Machine-learning estimates, not calculations

rock-salt MgO, F–As complex (FO–AsO) by ML-HSE06 hybrid DFT (remark: shallow levels aren't counted) -> transition level above valence band (+1/0) 2.62 eV
anatase TiO2, Te–B complex (TeO–BTi) by surrogate HSE06 hybrid DFT (remark: shallow levels aren't counted) -> transition level below conduction band (+7/+5) 2.66 eV
ZnTe (F-43m), S on Te's site next to Si on Zn's site by ML-HSE06 hybrid DFT (remark: shallow levels aren't counted) -> transition level above valence band (+2/0) 1.03 eV
hafnium zirconium oxide HfZrO4 (Pc, monoclinic), Ti–Be complex (TiZr–BeZr), long-range-ordered alloy by surrogate HSE06 hybrid DFT -> binding energy (positive if they attract) (Fermi level at the host's own trapped hole's level) 0.24 eV
zinc-blende CdTe (F-43m), interstitial C next to interstitial Mn by estimated HSE06 hybrid DFT -> binding energy (positive if they attract) (C_i(0) + Mn_i(0) → C_i–Mn_i(0)) 0.69 eV
w-AlN, Na–Ge complex (Na_{i}–Ge_{Al}) by surrogate HSE06 hybrid DFT -> binding energy (positive if they attract) (between neutral defects) 2.42 eV
LaAlO3 (R-3c), Sb migration by the interstitial mechanism, rhombohedral, charge +5 by surrogate HSE06 hybrid DFT -> migration barrier 3.05 eV
alpha-Al2O3, La–Ga complex (LaAl–GaAl) by ML-estimated HSE06 hybrid DFT -> binding energy (positive if they attract) (Ga_Al(-2) + La_Al(0) → Ga_Al–La_Al(-2)) 0.45 eV
HfSiO4 (I41/amd, tetragonal), vacancy–Mg complex (VHf–MgSi) by ML-HSE06 hybrid DFT (remark: shallow levels aren't counted) -> transition level above valence band (0/-2) 1.96 eV
diamond cubic Si (Fd-3m, cubic), Cr–Co complex (Cr_{i}–Co_{i}) by ML-HSE06 hybrid DFT -> binding energy (positive if they attract) (Co_i(0) + Cr_i(0) → Co_i–Cr_i(0)) 0.58 eV
Nb (Im-3m), Te migration by the vacancy mechanism, bcc, on Nb's site, paired with a vacancy of Nb by surrogate r2SCAN meta-GGA -> migration barrier 1.13 eV
polar orthorhombic HfO2 (Pca21, orthorhombic), Cu–Na complex (Cu_{i}–Na_{Hf}) by ML-HSE06 hybrid DFT -> binding energy (positive if they attract) (Na_Hf(-3) + Cu_i(+1) → Na_Hf–Cu_i(-2)) 1.21 eV